Zn3Te2Se (Cc) was studied in ML-r2SCAN and r2SCAN+rVV10, where its reflectance below the gap equals 0.215.
TlFeF3 (Cmmm) was studied in ML-r2SCAN+U and HSE06, where its ionic permittivity equals 17.3.
Within ML-r2SCAN shifted to the HSE06 gap, RhPb2F7 (R3) is found to have a refractive index at 589 nm (along c) of 1.84.
Au2PtAl27Sc6 (P4/mmm) was studied in ML-DFT (r2SCAN), where its colour CIELAB (L*) equals 82.3.
Within ML-DFT (r2SCAN), CaSO4 (I41/a) is found to have an isochoric specific heat at 298 K of 0.719 J/(g K).
Al3ScC3 (P63/mmc) was studied in ML-r2SCAN+rVV10, where its density equals 3.29 g/cm³.
Within ML-DFT (r2SCAN), Ga3Li13 (P4/mbm) is found to have an interband ε2 (5 eV) of 2.65.
Nd5Co19B6 (P6/mmm) was studied in ML-DFT (r2SCAN), where its highest plasma frequency equals 2.27 eV.
Within ML-r2SCAN+rVV10, Ir (111) on a B-terminated Ta2B (001) substrate is found to have a spacing of 1.60 Å.
Within ML-DFT (r2SCAN), BaB4 (P4/mbm) is found to have an elastic constant (C13) of 33 GPa.
Within ML-DFT (r2SCAN), Lu4Na5Si4O16F (I-4) (for T = 300 K) is found to have a median lifetime (heat carriers) of 6.2 ps.
Zr on Zn's site in Cu2ZnSiTe4 (I-42m) was studied in ML-r2SCAN+rVV10 with HSE06 band edges (remark: further charges may be stable), where its transition level below conduction band (0/-1) equals 0.01 eV.
Pt16Al5Mn12Ta3 (Imm2) was studied in ML-DFT (r2SCAN), where its states at Fermi level with spin-orbit coupling equals 0.347 per eV per atom.
Within ML-r2SCAN, of the electrons alone, at long wavelengths, ordered In0.5Al0.5F3 (R-3) is found to have a birefringence of 0.009.
Within ML-r2SCAN+U shifted to the HSE06 gap, CrMg30PO32 (P4/mmm) is found to have an onset of direct absorption at 1 per μm of 4.11 eV.
MgAg (110) on ZrOS (110) was studied in ML-r2SCAN+rVV10, where its interface dipole equals -0.09 eV.